Estimates for ideal, clean interfaces

[estimated r2SCAN+rVV10] film of Pm3̄n V₃Sb(100) on P6/mmm YbSi₂(112̄0): ideal work of separation (W_sep) = 2.55 J m-2
[estimated r2SCAN+rVV10] I-42d AgGaS2(101) on R-3m CuCrO2(01-12): ideal work of separation (W_sep) = 1.15 J m-2